- interface of Al₀.₃₁₂₅Ga₀.₆₈₇₅As₀.₈₁₂₅Sb₀.₁₈₇₅ with InGaP (In content 75%), pseudomorphic on GaAs(001): ML-HSE06 with spin–orbit coupling (remark: this method failed a lab check) conduction band lineup (In₀.₇₅Ga₀.₂₅P measured from Al₀.₃₁₂₅Ga₀.₆₈₇₅As₀.₈₁₂₅Sb₀.₁₈₇₅) -0.3 eV
- CdScRuO₄ (space group Pnma), (010) face: ML-r²SCAN IP 4.1 eV